Calculated results with some random noise added

With approximate HSE06, we obtain for a single N atom replacing O and the Al vacancy side by side in θ-Al2O3 (remark: N_O–v_Al can rearrange into a lower defect; the host may rearrange around v_Al(+1)) a stabilization energy of the pair in N_O(+2) + v_Al(+1) → N_O–v_Al(+3) of 6.17 eV.
With approximate r2SCAN, we obtain for Al_Ti + V_Ti complex in the -5 charge state in TiO2 (anatase) (remark: The guest and the vacancy have formal charges of one sign, so they may repel, and be kept together only by the definition) a rate-limiting migration barrier (within the (1 0 -1) plane) of 2.03 eV.
Calculations on the Si_Ga-F_i pair in crystalline InGaZnO4, with Ga and Zn ordered in rows with approximate HSE06 (remark: Si_Ga–F_i(+2) can rearrange into a lower defect; Si_Ga–F_i can rearrange into a lower defect; the host may rearrange around Si_Ga–F_i(+2); F_i(+1) can rearrange into a lower defect; F_i can rearrange into a lower defect) yield a binding energy (positive if they attract) (Si_Ga(+1) + F_i(+1) → Si_Ga–F_i(+2)) of -0.18 eV.
With approximate HSE06, we obtain for a single Ta atom replacing Hf and a single Ga atom replacing Hf side by side in HfZrO4 (Pc) (an ordered alloy) (remark: some electrons of Ga_Hf–Ta_Hf(-4) may be the host's own; the host may rearrange around Ga_Hf–Ta_Hf(-4)) a -2/-4 charge-state transition energy above the VBM of 5.21 eV.
With approximate HSE06, we obtain for the Si_Hf-W_Hf complex in baddeleyite-type HfO2 (remark: some electrons of Si_Hf(-2) may be the host's own; some electrons of W_Hf(-3) may be the host's own) a binding energy (positive if they attract) (Fermi level at the conduction band's bottom) of -0.8 eV.
Calculations on a nearest-neighbor pair of silicon substituting for germanium and phosphorus in place of one germanium atom in alpha-quartz GeO2 (P3121) with approximate HSE06 yield a neutral-state association energy of -0.74 eV.
With approximate HSE06, we obtain for a complex of a Zr_Al substitution and a H interstitial in wurtzite AlN (P63mc) a pair binding energy for a Fermi level at the conduction band's bottom of 0.74 eV.
Calculations on zinc on the gallium site beside a boron atom occupying a gallium site in wurtzite GaN (P63mc) with approximate HSE06 yield a binding energy (positive if they attract) (between neutral defects) of 0.64 eV.
Calculations on Al replacing a Si atom next to substitutional S on the Si sublattice in silicon with approximate HSE06 (remark: at or just beyond a band edge in HSE06) yield a 0/-1 level, VBM-referenced of 0.99 eV.
With approximate HSE06, we obtain for an extra Li atom between lattice sites and Li substituting for Ga on neighbouring sites in β-Ga2O3 an energy lowering upon pairing, Li_Ga(-1) + Li_i(+1) → Li_Ga–Li_i(0) of 1 eV.
With approximate HSE06, we obtain for a nearest-neighbor pair of Al at a B site and an Al_B substitution in hexagonal BN (remark: Al_B–Al_B(0) has rearranged away from the named sites) a binding energy with pair and constituents neutral of 0.11 eV.
Calculations on diffusing P interstitials, q = -1 in MgO (rock-salt) with approximate HSE06 yield a migration barrier (in all three dimensions) of 1.49 eV.
With approximate HSE06, we obtain for interstitial H next to interstitial O in β-Si3N4 (remark: the host may rearrange around H_i–O_i(-1); the host may rearrange around O_i(-2)) a binding energy when E_F lies at mid-gap of 2.71 eV.
With approximate HSE06, we obtain for Ge on Si's site next to a vacancy of O in low quartz (SiO2) (remark: the host may rearrange around Ge_Si–v_O(-2)) a binding energy (positive if they attract) (Ge_Si(-1) + v_O(-1) → Ge_Si–v_O(-2)) of 2.36 eV.
Calculations on Ta substituting for W beside N in place of one S atom in 2H-WS2 with approximate HSE06 yield a transition level above valence band (-1/-2) of 0.94 eV.
With approximate r2SCAN, we obtain for F on N moving with a neighbouring V_N in rock-salt ZrN a migration energy (in all three dimensions) of 2.28 eV.